compound	symmetry	case	method	remark	result
a-ZrO$_2$/crystalline TlAlN$_2$ interface	-	-	ML-DFT-r2SCAN	a learned potential made the glass; this method failed a lab check	gate electrode EWF 4.17 eV
Bi$_2$Mn$_2$O$_6$Sn	No. 147	-	ML-r²SCAN+rVV10	-	bulk modulus B 51.7 GPa
AgZn2InTe4	I-42m	Mg on In's site	ML-DFT-HSE06	further charges may be stable	(0/-) thermodynamic transition level above the valence band edge 0.04 eV
amorphous silicon yttrium titanium oxide (Si$_{0.51}$Y$_{0.4}$Ti$_{0.09}$O$_{1.8}$)	-	-	ML-DFT-r2SCAN	a learned potential made the glass	static dielectric constant 10.6
3C-SiC(001)–ScRh interface	-	-	ML-r²SCAN with HSE06 band edges	this method failed a lab check	electron injection barrier 0.45 eV
S$_{16}$SnTi$_4$Zr$_5$	No. 166	-	ML-DFT-HSE06	-	predicted electronic band gap 0.00 eV
interface of Ge$_{0.21875}$Si$_{0.78125}$ with Al$_{0.125}$Ga$_{0.875}$As$_{0.75}$P$_{0.25}$, (110) orientation, at the in-plane lattice constant of Si$_{0.25}$Ge$_{0.75}$	-	-	ML-HSE06 + spin-orbit coupling	this method failed a lab check	E$_c$(second layer) - E$_c$(first layer) 0.48 eV
cobalt disilicide (111)–monolayer tin monoxide interface	-	-	ML-r²SCAN+rVV10 with HSE06 band edges	this method failed a lab check	electron injection barrier 1.58 eV
C10F16N10S2Zn	C2/c	-	ML-r²SCAN+rVV10	-	electron effective mass 10.2 m_0
a-ScTaO$_4$ gate dielectric on gallium nitride	-	-	ML-r²SCAN with hybrid band edges	a learned potential made the glass; this method failed a lab check	conduction band offset (CBO, the insulator minus the semiconductor) 1.59 eV
In$_3$PdPt$_2$Y$_3$	No. 189	-	ML-DFT-r2SCAN	-	free-carrier plasma frequency 3.92 eV
amorphous Sb-Se-As-S (29 at.% Se, 18 at.% As and 12 at.% S, balance Sb)	-	-	ML-DFT-r2SCAN	a learned potential made the glass	static dielectric constant 26.8
Au$_2$CrGaGeS$_5$	No. 63	temperature: 300	ML-r²SCAN+rVV10	-	r2SCAN-BTE orientationally averaged lattice thermal conductivity at 300 K in the isotopically pure limit 3.3 W m⁻¹ K⁻¹
SeSi$_3$Te$_5$	No. 14	-	ML-DFT-r2SCAN	-	elastic shear modulus 8.6 GPa
BaCo$_4$Pt$_2$	No. 147	-	ML-DFT-r2SCAN	-	elastic shear modulus 28.9 GPa
amorphous Sb35Sn24Te28Se13	-	-	ML-r²SCAN+rVV10	a learned potential made the glass	modulus of elasticity 26.7 GPa
Mo$_2$O$_{10}$V	No. 1	-	ML-r²SCAN+rVV10	without LO-TO splitting	highest phonon wavenumber at q = 0 (without LO–TO splitting) 1227 cm^-1
amorphous Zn72B18Ti10 oxide	-	-	ML-DFT-r2SCAN	a learned potential made the glass	static dielectric constant 12.4
CdGaPr (10$\bar{1}$0)	No. 189	-	ML-DFT-r2SCAN	-	adsorption energy E$_{ads}$ of S at the r2SCAN level -3.04 eV
L21 Fe$_2$SiTi	-	P dopant on a Si site	ML-r²SCAN with HSE06 band edges	further charges may be stable	(+/0) thermodynamic transition level above the valence band edge 1.80 eV
a-TmO$_{1.71}$Zn$_{0.19}$ gate dielectric on 4H-SiC	-	-	ML-r²SCAN with hybrid band edges	a learned potential made the glass; this method failed a lab check; 4f levels left out	conduction band offset (CBO, the insulator minus the semiconductor) -0.20 eV
Mn$_{36}$O$_{40}$RhZn$_3$	No. 2	-	ML-DFT-HSE06	-	predicted electronic band gap 1.98 eV
monolayer HfS2 on Ti3C2Cl2	-	-	ML-r²SCAN+rVV10 with HSE06 band edges	this method failed a lab check	electron injection barrier 0.24 eV
(U,Ti)O$_x$-inserted amorphous SiO$_2$/HfO$_2$ (inserted cations: 75% U, 25% Ti)	-	-	ML-DFT-r2SCAN	a learned potential made the glass; this method failed a lab check; the HfO2 is largely crystalline	gate threshold voltage shift -0.231 V